# Estimates from a network trained on simulations for possibly hypothetical materials (not calculations)

According to ML-r²SCAN, AlPt2Mg2 (space group Immm, #71) has a formation energy from the elements of -0.89 eV atom⁻¹.